Properties predicted by machine learning for known or invented materials (not first-principles results).

Q: What does ML-r2SCAN and r2SCAN+rVV10 give for orthorhombic KPbBr₃ (Pnma, #62)?
A: The optical refractive index is 1.94.

Q: What does ML-r2SCAN shifted to the HSE06 gap give for orthorhombic Tl₃AgF₄ (Pmn2₁, #31)?
A: The estimated absorption onset energy minus bandgap is 0.213 eV.